Estimates for ideal, clean interfaces

Task: estimate the ML-predicted r2SCAN+rVV10 result for an IrO2(101) (P42/mnm)/Pd4Se(100) (P-421c) junction.
Answer: W_sep 2.1 J/m^2

Task: estimate the ML-predicted r2SCAN+rVV10 result for a Rh2S3(010) (Pbcn)/LaYO3(001) (Pnma) junction.
Answer: W_sep 1.5 J/m^2

Task: estimate the ML-predicted r2SCAN+rVV10 result for R-3m Bi3Se4(0001) on Pnma PtSi(100).
Answer: W_sep 1 J/m^2

Q: What does ML-predicted r2SCAN+rVV10 give for Fm-3m Th(111) on Fd-3m LiGa(110)?
A: The W_sep is 1.8 J/m^2.

Q: What does ML-predicted r2SCAN+rVV10 give for a Ni2Si(100) (Pnma)/Co2Si(001) (Pnma) junction?
A: The W_sep is 4.4 J/m^2.

Q: What does ML-predicted r2SCAN+rVV10 give for P63/mmc Ru(0001) on R-3m RbLaO2(0001) (remark: this method failed a lab check: work of separation)?
A: The W_sep is 0.5 J/m^2.

Task: estimate the ML-predicted r2SCAN+rVV10 result for a ScAl3(110) (Pm-3m)/BiOBr(001) (P4/nmm) junction (remark: this method failed a lab check: work of separation).
Answer: W_sep 0.6 J/m^2

Task: estimate the ML-predicted r2SCAN+rVV10 result for an Au(110) (Fm-3m)/TiO(20-1) (C2/m) junction.
Answer: W_sep 2.6 J/m^2

Task: estimate the ML-predicted r2SCAN+rVV10 result for a TaSb2(001) (C2/m)/Na2PtO2(001) (Immm) junction (remark: this method failed a lab check: work of separation).
Answer: W_sep 1 J/m^2

Q: What does ML-predicted r2SCAN+rVV10 give for an ErAs(100) (Fm-3m)/HfN(100) (Fm-3m) junction?
A: The W_sep is 1.5 J/m^2.

Q: What does ML-predicted r2SCAN+rVV10 give for C2/m As2Te3(100) on I4/mmm Sr2TiO4(001)?
A: The W_sep is 0.2 J/m^2.

Q: What does ML-predicted r2SCAN+rVV10 give for Aem2 Bi2TeO5(100) on Pnma CaTiO3(010)?
A: The W_sep is 1.2 J/m^2.

Task: estimate the ML-predicted r2SCAN+rVV10 result for a Ta2N(11-2-1) (P-31m)/LaRu2(111) (Fd-3m) junction.
Answer: W_sep 3 J/m^2

Task: estimate the ML-predicted r2SCAN+rVV10 result for a Cu6Sn5(110) (C2/c)/Hf(0001) (P63/mmc) junction.
Answer: W_sep 3.2 J/m^2

Q: What does ML-predicted r2SCAN+rVV10 give for a NbPd3(112) (I4/mmm)/ZrW2(111) (Fd-3m) junction?
A: The W_sep is 4.7 J/m^2.

Task: estimate the ML-predicted r2SCAN+rVV10 result for a WB(001) (I41/amd)/AgAlSe2(103) (I-42d) junction (remark: this method failed a lab check: work of separation).
Answer: W_sep 1.3 J/m^2

Task: estimate the ML-predicted r2SCAN+rVV10 result for Ccce AuSn4(110) on P63/mmc Hf(10-10).
Answer: W_sep 2.9 J/m^2

Q: What does ML-predicted r2SCAN+rVV10 give for a MoP(10-10) (P-6m2)/Zn(0001) (P63/mmc) junction?
A: The W_sep is 1.4 J/m^2.

Q: What does ML-predicted r2SCAN+rVV10 give for a VB2(10-12) (P6/mmm)/ScAl3(100) (Pm-3m) junction?
A: The W_sep is 4.1 J/m^2.

Task: estimate the ML-predicted r2SCAN+rVV10 result for a LaRu2(110) (Fd-3m)/Ir2P(100) (Fm-3m) junction.
Answer: W_sep 4.4 J/m^2

Q: What does ML-predicted r2SCAN+rVV10 give for a Cu2ZnSnSe4(001) (I-4)/SrTiO3(110) (Pm-3m) junction?
A: The W_sep is 0.7 J/m^2.

Task: estimate the ML-predicted r2SCAN+rVV10 result for Fd-3m ZrMo2(111) on Fm-3m LuS(100).
Answer: W_sep 2.4 J/m^2

Q: What does ML-predicted r2SCAN+rVV10 give for a WS2(0001) (P63/mmc)/Bi2Al4O9(100) (Pbam) junction?
A: The W_sep is 0.2 J/m^2.

Q: What does ML-predicted r2SCAN+rVV10 give for an Ag3Sn(100) (Pmmn)/NiMnSb(110) (F-43m) junction?
A: The W_sep is 1.8 J/m^2.